Values estimated by a neural network for materials that may not exist:

| crystal | space group | method | electrical resistivity at 300 K [μΩ cm] |
|---|---|---|---|
| Sn5Si | P2/m | ML-DFT (r2SCAN) | 17.3 |
| W₄PbS₁₂ | #229 | ML-DFT (r2SCAN) | 74 |
| AlNi₂Th₂ | #71 | ML-DFT (r2SCAN) | 49 |
| WTiN₂ | #194 | ML-DFT (r2SCAN) | 47 |
| Ga₉Rh₂Ca | #191 | ML-DFT (r2SCAN) | 34.1 |
| PdAl | P213 | ML-DFT (r2SCAN) | 12.4 |
| Sc5Ga3S | P63/mcm | ML-DFT (r2SCAN) | 159 |
| SrNi4Zn2Rh8 | I-4m2 | ML-DFT (r2SCAN) | 42.2 |
| WNi3 | P-6m2 | ML-DFT-PBEsol | 17.5 |
| TaLa₄N₅ | #87 | ML-DFT (r2SCAN) | 54 |
| TaTcMo2C2N2 | P3m1 | ML-DFT (r2SCAN) | 31.5 |
| In₂Pt₅ | #15 | ML-DFT (r2SCAN) | 33.3 |